About these data: all values are estimated by a machine-learned model of the named method and are neither calculated nor measured. Some random noise has been added.

The table lists the ML-predicted DFT-r2SCAN minimum segregation energy (interface minus semiconductor interior, at the most favourable site) for Mg on the Ge sublattice located at the Ge(110)/Ru boundary (remark: an idealized interface) as -2.4 eV.
The ML-predicted DFT-r2SCAN result for the segregation energy (dopant energy at the best interface site minus that inside the semiconductor) of the Sn_Ge substitutional defect at an interface site in the Pd (fcc)/Ge(100) stack (remark: an idealized interface) is -0.6 eV.
In this work, the segregation energy (negative when the best interface site is more stable than a site inside the semiconductor) for one C atom in an interstitial position in the interfacial region of HfMo2/Si(110) (remark: an idealized interface) at the ML-predicted DFT-r2SCAN level is -2.5 eV.
For the interfacial segregation energy (energy at the preferred interface site, taking the semiconductor interior as zero) for a single Nb interstitial at an interface site in the amorphous La0.9Ga0.1O1.5/SiGe(100) stack (remark: an idealized interface; a learned potential made the glass), the ML-predicted DFT-r2SCAN value is -2.51 eV.
Modelling the Ti_i defect at the interface of SiGe(100) with an overlayer of amorphous La0.9Ga0.1O1.5 (remark: an idealized interface; a learned potential made the glass) with ML-predicted DFT-r2SCAN, one finds that the interfacial segregation energy is about -4.2 eV.
For NbB2 on Si(110) with Ga at a site normally held by Si at the interface (remark: an idealized interface), ML-predicted DFT-r2SCAN gives the interface segregation energy as about -1.02 eV.
For the interfacial segregation energy (energy at the preferred interface site, taking the semiconductor interior as zero) of an extra Ru atom between lattice sites at the junction of Zr (hcp) and Ge(111) (remark: an idealized interface), ML-predicted DFT-r2SCAN yields about -3.4 eV.
The ML-predicted DFT-r2SCAN value of the interfacial segregation energy for Be substituting for Si at the Si(100) face beneath a layer of amorphous Lu0.8Ti0.2O1.6 (remark: an idealized interface; a learned potential made the glass) is about -0.9 eV.
For the V/Si(110) interface with interstitial Hf (remark: an idealized interface), ML-predicted DFT-r2SCAN gives the interfacial segregation energy as -2.99 eV.
Here the best-site segregation energy (interface minus semiconductor interior) for the Zr5Ge3/Ge(110) interface with C substituting for Ge (remark: an idealized interface) is given by ML-predicted DFT-r2SCAN as -2.1 eV.
Note on the ErBi (relaxed from COD 1539423)/Si(110) heterointerface hosting one Cu atom in an interstitial position (remark: an idealized interface): segregation energy (energy change on moving the dopant from inside the semiconductor to its most stable interface site) with ML-predicted DFT-r2SCAN is about -1.7 eV.
If ML-predicted DFT-r2SCAN is used for an interstitial Hf atom at the interface that Si(100) forms with BaSi6 (remark: an idealized interface), the resulting segregation energy is -1.0 eV.
Result for the TaAl3 (relaxed from COD 4312726)/Si(100) interface with the C_Si substitutional defect (remark: an idealized interface), ML-predicted DFT-r2SCAN level, interfacial segregation energy (energy at the preferred interface site, taking the semiconductor interior as zero): -0.1 eV.
Our ML-predicted DFT-r2SCAN estimate of the segregation energy (dopant energy at the best interface site minus that inside the semiconductor) for one Ni atom in an interstitial position sitting between the V3Sn film and the Si(111) surface (remark: an idealized interface) is about -1.54 eV.
The ML-predicted DFT-r2SCAN functional places the interface segregation energy for substitutional Al at the boundary between SiGe(100) and a film of Cr3Ge (A15) (remark: an idealized interface) at -0.74 eV.
What does ML-predicted DFT-r2SCAN give for the segregation energy (final minus initial energy as the dopant leaves the semiconductor interior for the best interface site) of a single W interstitial at the SiGe(100) face beneath a layer of amorphous Hf0.7Al0.3O1.59N0.18 (remark: an idealized interface; a learned potential made the glass)? 0.6 eV.
For the interface segregation energy (referenced to the dopant inside the semiconductor, negative if the best interface site attracts it) for an extra Mn atom between lattice sites at the plane of contact between W and Ge(100) (remark: an idealized interface), the ML-predicted DFT-r2SCAN value is -2.7 eV.
